# Approximate values from a learned model for possibly hypothetical materials (not first-principles results)

## CrGa6BiO12 (R3)
ML-r2SCAN+U results
predicted gap slope with log volume: -2.74 eV

## Ni<sub>2</sub>ZnSn<sub>4</sub> (C2/m, #12)
ML-r2SCAN results
states at the Fermi level: 0.366 per eV per atom